Estimates, from a fitted model

# ML-estimated conduction-band effective mass [m_e]; ML-estimated highest phonon frequency [meV]; ML-estimated formation enthalpy [eV per atom]
LiTbSe2, 0.486, 30.2, -1.91
Ca(BrO3)2·2H2O, 1.49, 237, -0.85
Ir0.2Ru0.8O2, 0.68, 92.1, -1.04
SrPbS3, 0.480, 44.6, -1.09
As0.9657Ca0.0343Se, 0.64, 34.5, -0.19
Al0.85In0.15As, 0.313, 47.0, -0.54
SbSnBr, 0.274, 21.9, -0.44
MgRh2Se4, 0.381, 35.9, -0.70